| compound | space group | system | theory | remark | result |
|---|---|---|---|---|---|
| Nb(110)/LaOCl(001) interface | - | - | ML-r2SCAN+rVV10 | this method failed a lab check | interfacial cleavage energy 0.70 J/m2 |
| Ni3MnTe4 | P-3m1 | - | ML-r2SCAN | - | ΔH_f -0.24 eV per atom |
| In0.0625Al0.9375N/Al0.6875Ga0.3125N on Al0.4375Ga0.5625N(0001) | - | - | ML-HSE06 + spin-orbit coupling | this method failed a lab check | E_v(In0.0625Al0.9375N) - E_v(Al0.6875Ga0.3125N) -0.12 eV |
| FeP5O15 | P21/m | Br on O's site | ML-r2SCAN with HSE06 band edges | further charges may be stable | (0/-1) acceptor level above the valence band 2.51 eV |